Predictions of a model fitted to DFT for known or invented materials (not simulated directly).

1L SnS2 supported on Td-WTe2 by ML-r²SCAN+rVV10 → unrelaxed W_sep 0.2 J/m^2
bilayer LiPH2O2 by ML-r²SCAN+rVV10 (remark: this method failed a lab check) → ideal work of separation 0.15 J/m^2